Surrogate-model predictions

Crystal & Functional & Remark & Result \\
\hline
Ni$_3$S$_2$(01$\bar{1}$2) (R32) on top of Nb$_3$S$_4$(11$\bar{2}$0) (P6$_3$/m) & ML-r²SCAN+rVV10 & - & work of separation (WoS) 1.35 J m-2 \\
Sb$_2$Te(0001) (P$\bar{3}$m1) on top of HfSi$_2$(001) (Cmcm) & ML-r²SCAN+rVV10 & - & work of separation (WoS) 0.79 J m-2 \\
Im-3m Ta(110) on Pa-3 PdSb2(110) & ML-r²SCAN+rVV10 & - & work of separation (WoS) 3.37 J m-2 \\
TaMoN(001) (P4/nmm) on top of TeO$_2$(101) (P4$_1$2$_1$2) & ML-r²SCAN+rVV10 & this method failed a lab check: work of separation & work of separation (WoS) 1.5 J m-2 \\
P63mc MgTe(10-10) on P42/mnm TiO2(101) & ML-r²SCAN+rVV10 & - & work of separation (WoS) 0.65 J m-2 \\
Aea2 Si2CN4(100) on C2/m HgCdO2(11-1) & ML-r²SCAN+rVV10 & - & work of separation (WoS) 1.29 J m-2 \\
Mo(100) (Im$\bar{3}$m) on top of KAlF$_4$(001) (P4/mbm) & ML-r²SCAN+rVV10 & this method failed a lab check: work of separation & work of separation (WoS) 0.15 J m-2 \\
P21/c Pt5Se4(001) on Pm-3m RuAl(110) & ML-r²SCAN+rVV10 & - & work of separation (WoS) 2.26 J m-2 \\
BaNb$_4$O$_6$(100) (P4/mmm) on top of RhTe(10$\bar{1}$0) (P6$_3$/mmc) & ML-r²SCAN+rVV10 & - & work of separation (WoS) 1.39 J m-2 \\
YbIn(110) (Pm$\bar{3}$m) on top of IrSb$_3$(110) (Im$\bar{3}$) & ML-r²SCAN+rVV10 & this method failed a lab check: work of separation & work of separation (WoS) 1.97 J m-2 \\
Im-3m Li(110) on Fm-3m ThN(110) & ML-r²SCAN+rVV10 & - & work of separation (WoS) 1.53 J m-2 \\
interface between RuAl(110) and Ga-ended Ti$_2$GaC(0001) & ML-r²SCAN+rVV10 & this method has passed no lab check, and failed one on pairs that react & interfacial cleavage energy 3.81 J m-2 \\
PdSe(100) (P4$_2$/mbc) on top of TlErS$_2$(0001) (R$\bar{3}$m) & ML-r²SCAN+rVV10 & - & work of separation (WoS) 0.44 J m-2 \\
KI(110) (Fm$\bar{3}$m) on top of AgGaSe$_2$(110) (I$\bar{4}$2d) & ML-r²SCAN+rVV10 & - & work of separation (WoS) 0.26 J m-2 \\
ZrIr$_3$(110) (Pm$\bar{3}$m) on top of Ba$_3$SnO(100) (Pm$\bar{3}$m) & ML-r²SCAN+rVV10 & - & work of separation (WoS) 2.89 J m-2 \\
NbN(10$\bar{1}$0) (P$\bar{6}$m2) on top of La(0001) (P6$_3$/mmc) & ML-r²SCAN+rVV10 & - & work of separation (WoS) 2.74 J m-2 \\